Estimates, from a fitted model

Columns: ML-estimated bulk modulus B [GPa]; ML-estimated Debye temperature [K]; ML-estimated coefficient of thermal conductivity [W/(m K)]; ML-estimated coefficient of linear thermal expansion [10⁻⁶/K]
V₂NiN | 236 530 20.5 9.4
Sr₃CoRhO₆ | 127 347 1.96 12.4
Cu₀.₂Rh₀.₈ (No. 225) | 232 439 85 9.6
Ce₀.₈La₀.₂Te | 56 178 5.2 12.7
MnAs₂O₇ (No. 2) | 62 439 5.1 6.4
Al₀.₈₈Ce₀.₁₂ | 81 408 28.8 14.8
EuFe4Ag | 96 276 10.0 13.3
InAsO₄ (No. 141) | 114 416 10.6 5.9
Nb₀.₄Mo₀.₆ | 227 389 125 6.4
As₂O₀.₁₈Te₂.₈₂ | 33.4 179 0.87 19.0
MnZn₂Cr₂GeO₁₁ | 71 388 2.36 8.7
BHf₃Zr₂ | 119 269 14.7 6.7
Cu2Pd3Si | 169 301 43.3 13.9
K0.083Cs0.747Fe1.72Se2 | 21.1 165 1.18 23.8
Zr₆AlCuC₄ (No. 194) | 155 487 13.0 8.5
Nb₃Al₀.₀₄₃₁In₀.₄₉₅₉Te₄ | 73 209 1.48 11.5